Estimated by a model fitted to DFT

With surrogate DFT-HSE06, we obtain for Be on Ga's site next to Br on As's site in zinc-blende GaAs (F-43m) an association energy (Be_Ga^{-} + Br_As^{2+} ⇌ (Be_Ga–Br_As)^{+}, > 0 is attractive) of 0.84 eV.
Calculations on a nearest-neighbor B_Si–Cu_i pair in alpha-quartz SiO2 (P3221) with ML-predicted DFT-HSE06 yield an association energy (B_Si^{-} + Cu_i^{-} ⇌ (B_Si–Cu_i)^{2-}, > 0 is attractive) of -0.35 eV.
Calculations on a nearest-neighbor Ge_Ga–Mn_i pair in InGaZnO4 (P2/m) (alloy with ordered site occupancy) with ML-predicted DFT-HSE06 yield an association energy (neutral defects, > 0 is attractive) of 0.03 eV.
With ML-estimated DFT-HSE06, we obtain for Na on Al's site next to interstitial Li in alpha-Al2O3 (R-3c) an association energy (Na_Al^{+} + Li_i^{+} ⇌ (Na_Al–Li_i)^{2+}, > 0 is attractive) of 0.23 eV.
Calculations on a nearest-neighbor F_i–Ga_i pair in α-GaN with ML-predicted DFT-HSE06 yield an association energy (neutral defects, > 0 is attractive) of 3.63 eV.
Calculations on a nearest-neighbor Ge_C–Li_i pair in C (Fd-3m) with estimated DFT-HSE06 yield an association energy (Ge_C^{0} + Li_i^{0} ⇌ (Ge_C–Li_i)^{0}, > 0 is attractive) of 0.67 eV.
Calculations on a nearest-neighbor Cr_i–Fe_i pair in diamond cubic Si (Fd-3m) with surrogate DFT-HSE06 yield an association energy (Cr_i^{+} + Fe_i^{+} ⇌ (Cr_i–Fe_i)^{2+}, > 0 is attractive) of 0.14 eV.
With ML-DFT-HSE06, we obtain for F on O's site next to interstitial Cu in wurtzite ZnO (P63mc) an association energy (F_O^{+} + Cu_i^{+} ⇌ (F_O–Cu_i)^{2+}, > 0 is attractive) of -0.51 eV.